Machine-learning estimates, not calculations

Crystal  Theory  Remark  Work of separation W_sep [J m⁻²]
orthorhombic Sb2Se3 (100) covered by L12 ThRh3 (100)  estimated r²SCAN+rVV10  this method failed a lab check: work of separation  2.61
cubic CsAu (110) covered by tetragonal MoSi2 (101)  estimated r²SCAN+rVV10  this method failed a lab check: work of separation  1.28
P4/mmm CuAu(110) on Cmcm Zr3AlN(021)  estimated r²SCAN+rVV10  -  3.71
fcc Pt (100) covered by cubic ScPt3 (100)  estimated r²SCAN+rVV10  -  5.57